Estimates, from a fitted model

For each compound: ML-estimated volume per atom [Å³/atom]; ML-estimated Debye temperature [K]
H10WGe2C4Cl3O (No. 14) | 13.20 205
NdZnNb15Co3 | 17.46 305
Y3Ga3NiGe2 | 19.16 331
Na2NdAgS3 | 22.7 270
Sm3NbO7 | 13.92 430
Rb2V2CdCl2O6 | 19.39 247
Y2NiB10 | 9.59 850
Tl4Te4N3OF | 24.2 139
K3In14Co20 | 17.23 264
ErSbO4 | 12.51 421
Ag2Y | 21.1 254
Gd4Na2O2Cl9 | 21.9 241
CuH4C2OSe2 | 13.57 205
Gd3BTeO9 | 12.35 397
NdBi2ISe4 | 29.6 174
Cs10Ba6MgH24 | 24.5 173
Dy2Ag2B2TeO10 | 12.37 368
C7H16Br3PO2Ca | 11.98 230
BaGa9Ir2 | 18.78 267
Sn3Fe | 20.8 262
Na2ZnSn2Se6 | 28.2 167
K2CoZnC6N6 | 17.03 298
RbAl0.04B0.96O2 | 15.86 274
H4NiS4W2N2 | 14.53 261